Task: estimate the ML-r²SCAN+rVV10 with HSE06 band edges result for nickel ditelluride (0001) on top of beryllium oxide (112̄0) (remark: this method failed a lab check).
Answer: hole barrier height 3.93 eV

Task: estimate the ML-r2SCAN meta-GGA result for IrNi (#216).
Answer: cell volume per atom 12.7 Å3/atom